Machine-learning estimates, not calculations

Pm-3m ScPt3 (111)/Fd-3m ZrW2 (111) | surrogate r2SCAN+rVV10 | ideal work of separation (W_sep): 5.21 J/m^2
P63/mmc Cd (0001)/P63/mcm Sc5Si3 (0001) | surrogate r2SCAN+rVV10 | ideal work of separation (W_sep): 2 J/m^2
P21/c Co2Al9 (101)/P63/mmc GaS (0001) | surrogate r2SCAN+rVV10 (remark: this method failed a lab check: work of separation) | ideal work of separation (W_sep): 0.68 J/m^2
Ba (110)/rhenium diboride-type ReB2 (11−20) stack | surrogate r2SCAN+rVV10 (remark: this method has passed no lab check, and failed one on pairs that react) | separation work: 2.4 J/m^2
P63/mmc Ti(10-10) on R-3m PdCoO2(01-15) | surrogate r2SCAN+rVV10 | ideal work of separation (W_sep): 5.7 J/m^2
Fm-3m Ir2P (110)/Pnma SrNbO3 (010) | surrogate r2SCAN+rVV10 | ideal work of separation (W_sep): 2.36 J/m^2
Fm-3m Ca(110) on R-3m CsICl2(01-12) | surrogate r2SCAN+rVV10 (remark: this method failed a lab check: work of separation) | ideal work of separation (W_sep): 2.67 J/m^2
Fd-3m Bi2Sn2O7 (110)/Cmcm CaPtO3 (110) | surrogate r2SCAN+rVV10 | ideal work of separation (W_sep): 1.16 J/m^2
Pm-3n Nb3Ge (100)/C2/m Ni3Sn4 (100) | surrogate r2SCAN+rVV10 | ideal work of separation (W_sep): 3.76 J/m^2
Fm-3m Co2FeAl (100)/Pbam PbZrO3 (100) | surrogate r2SCAN+rVV10 (remark: this method failed a lab check: work of separation) | ideal work of separation (W_sep): 1.08 J/m^2
I4/mcm CuAl2 (101)/Fm-3m Pt (110) | surrogate r2SCAN+rVV10 | ideal work of separation (W_sep): 5.04 J/m^2
Pm-3m HoTl (111)/R-3 CrBr3 (0001) | surrogate r2SCAN+rVV10 (remark: this method failed a lab check: work of separation) | ideal work of separation (W_sep): 1 J/m^2
Immm Ti3B4(001) on Pnma Ni2Si(101) | surrogate r2SCAN+rVV10 | ideal work of separation (W_sep): 4.05 J/m^2
Im-3m V (110)/P-421c Pd4Se (001) | surrogate r2SCAN+rVV10 | ideal work of separation (W_sep): 4.81 J/m^2
Fd-3m Ge(110) on Cmme Pb2OClF(001) | surrogate r2SCAN+rVV10 | ideal work of separation (W_sep): 0.77 J/m^2
P6/mmm ThNi2(10-10) on R-3 Mo3Te4(11-20) | surrogate r2SCAN+rVV10 | ideal work of separation (W_sep): 1.94 J/m^2
P63/mmc Cr2AlC (0001)/Fm-3m Co2FeAl (100) | surrogate r2SCAN+rVV10 | ideal work of separation (W_sep): 5.16 J/m^2
Pm-3m Sr3BiN(110) on Pm-3m BaZrO3(100) | surrogate r2SCAN+rVV10 | ideal work of separation (W_sep): 1.61 J/m^2
Pnma IrGe (101)/Fd-3m LuRh2 (111) | surrogate r2SCAN+rVV10 | ideal work of separation (W_sep): 3.68 J/m^2
Im-3m Ta (111)/P63/mmc Mg (10-10) | surrogate r2SCAN+rVV10 | ideal work of separation (W_sep): 2.56 J/m^2
P21/m HfTe3 (001)/P-3m1 La2O2S (01-11) | surrogate r2SCAN+rVV10 (remark: this method failed a lab check: work of separation) | ideal work of separation (W_sep): 0.55 J/m^2
P63/mmc Zr2InN(0001) on R-3m Bi2GeTe4(0001) | surrogate r2SCAN+rVV10 (remark: this method failed a lab check: work of separation) | ideal work of separation (W_sep): 2.34 J/m^2
Pm-3n Nb3Te (110)/Fm-3m LiBr (100) | surrogate r2SCAN+rVV10 (remark: this method failed a lab check: work of separation) | ideal work of separation (W_sep): 0.69 J/m^2
La(001) on Zr-ended SrZrO3(010) (orthorhombic perovskite structure) | surrogate r2SCAN+rVV10 (remark: this method failed a lab check: a work of adhesion's change between two substrates) | separation work: 1.67 J/m^2